Predictions of a model fitted to DFT for possibly hypothetical materials (not calculations)

## Y8GeNb4S3 (R-3m)
ML-r2SCAN results
density of states at the Fermi energy: 0.642 per eV per atom

## C10H18Br2CoN6 (P-1)
ML-r2SCAN+rVV10 results
energy separation to the next conduction band of the same spin: 0.38 eV

## CH3KO4S (P21/c)
ML-r2SCAN results
high-frequency polarizability α_∞: 8.9 Å³ per formula unit

## ZnGa2Se3S (P1)
ML-r2SCAN+rVV10 shifted to the HSE06 gap results
static refractive index n(0): 2.52

## Be2Si3C4 (P-4m2)
ML-r2SCAN results
elastic modulus c12: 72 GPa

## Hf2Cu4InGe3 (P-4m2)
ML-r2SCAN results
⟨ε_2^inter⟩ (800–2500 nm): 33.4

## Ca2Mg2BeTc3 (P6_3/mmc)
ML-r2SCAN results
density ρ: 4.38 g/cm³

## BaYF5 (C2/c)
ML-r2SCAN results
frequency of the highest polar LO mode: 484 cm-1